Estimates, from a fitted model

fwiw the ML-estimated E_g of NaPCO is 2.35 electron-volts
props['Tc0.13Fe0.87Rh']['ML-estimated elastic constant C11'] = '224 GPa'
Datasheet — CaCdH4As4O10
ML-estimated band gap ........ 4.27 electron-volts
Moreover, Cs1.35Rb0.65 has an ML-estimated melting point T_m of 343 K.